Estimates, from a fitted model

Table. ML-estimated fundamental gap [electron volts].
Cs₂P₂PdS₀.₁₈Se₅.₈₂ is 1.63
Nb2TlPO10 is 3.06
Cs₈TiMn₂I₁₂Br₄ is 2.23
BaTi(GeO₃)₃ is 3.93
EuScFe₂O₅.₉S₀.₁ is 1.67
Sr₂SnTe₂Se₂ is 1.11
NiPtSO₆ is 2.70
Eu(NdO₂)₃ is 3.71
Tl₂HgGeSe₁.₆Te₂.₄ is 0.75
Ba₂ReBiO₆ is 0.61
Zn₂PCl is 2.66
AlSb₄Te₇ is 0.48
Sr2LaInTe5 is 1.45
Mn2V1.94As0.06O7 is 1.81
Cs3Sb1.36Bi0.64Cl9 is 2.81
P₂S₃ is 3.11
In₁.₀₁Cu₁.₁Se₁.₉ is 1.02
BiI₀.₉Br₀.₁O is 1.71
MnY2Te4 is 1.25
Cs3Ta3Te2O13 is 3.73
K₁.₉₂Cs₀.₀₈CdTe₂ is 2.60
MgMnSe₂ is 2.92
POF₁.₈Cl₁.₂ [P2₁/c] is 7.29
RbDy2Ag3S5 [Cmcm] is 2.34